Predictions of a model fitted to DFT for real and hypothetical materials:

With ML-DFT (r2SCAN), we obtain for Li2ZrTeO6 [R3, #146] a static ε_r of 19.

With ML-DFT (r2SCAN), we obtain for InMgSnO4 [C2/m, #12] a formation energy from the elements of -2.0 eV per atom.

Calculations on Hg2CdBeS4 [I-42m] (temperature: 300) with ML-r2SCAN+rVV10 yield an isotropic average of the lattice thermal conductivity tensor at 300 K without isotopic disorder (phonon Boltzmann equation, r2SCAN meta-GGA) of 1.0 W/(m K).

With ML-DFT (r2SCAN), we obtain for the (112) surface of TiSiO4 [I-4] a surface energy σ of 1.1 J m⁻².

Calculations on the (001) facet of CuMnO3 [P-1, #2] with ML-DFT (r2SCAN) yield an ionization energy of 6.2 eV.

With ML-hybrid DFT (HSE06), we obtain for Fr2LiBiAuBr7 [P1, #1] a predicted bandgap energy of 3.2 eV.

With ML-DFT (r2SCAN), we obtain for Li6YAsS6 [R3, #146] a m_e* of 0.8 m0.

With ML-HSE06+SOC, we obtain for an In0.5Ga0.5As0.0625Sb0.9375/InAs0.625P0.1875Sb0.1875 heterostructure, coherently strained to (110)-oriented InAs (remark: this method failed a lab check) a barrier height for electrons going from the first layer to the second layer of -0.7 eV.

Calculations on a dilute Nb impurity in elemental silver (Ag) [P63/mmc, #194] with ML-DFT (r2SCAN) yield an enthalpy of solution from the pure element of 1.8 eV.

Calculations on NbVAs2 [I4/mmm, #139] with ML-DFT (r2SCAN) yield a predicted bandgap energy of 0.0 eV.

With ML-r2SCAN with HSE06 band edges, we obtain for a Pt3Zn/O-terminated diamond(111) stack (remark: this method failed a lab check) an electron injection barrier of 3.7 eV.

Calculations on amorphous silicon magnesium titanium oxide (Mg/(Si+Mg+Ti) = 0.21, Ti/(Si+Mg+Ti) = 0.1) with ML-hybrid DFT (HSE06) (remark: a learned potential made the glass) yield a predicted band gap including tail states of 4.5 eV.

With ML-r2SCAN+rVV10 with HSE06 band edges, we obtain for Au at the Pb position in PbSnTe2 [R3m, #160] (in the growth regime where the defect forms most readily) (remark: further charges may be stable) a defect formation enthalpy with the Fermi energy at midgap of 0.1 eV.

With ML-r2SCAN+rVV10, we obtain for the (-111) facet of Nb3ReSI7Br3 [P-1, #2] a surface energy σ of 0.2 J m⁻².

Calculations on Pr2AgN [P4/nmm] with ML-DFT (r2SCAN) yield a G of 31 GPa.

With ML-r2SCAN+rVV10, we obtain for the Mo2N(100)/Rh(001) interface (remark: this method failed a lab check) an ideal work of separation of 4.5 J m⁻².